The (100) face of antiperovskite Mg₃BiN was studied in ML-r2SCAN+rVV10, where its VBM depth below vacuum equals 4.28 eV.

Ag₅(VO₄)Se (P4/nmm, tetragonal) was studied in ML-r2SCAN, where its static dielectric constant κ equals 14.6.

Within ML-HSE06, the (100) face of Na₃B₅O₈S (P2₁/c, monoclinic) (from the bulk band edges) is found to have a VBM depth below vacuum of 6.26 eV.

N on B's site in InB2N3 (Cmc21) was studied in ML-r2SCAN with HSE06 band edges (remark: further charges may be stable), where its E(+1/0) - E_VBM equals 1.75 eV.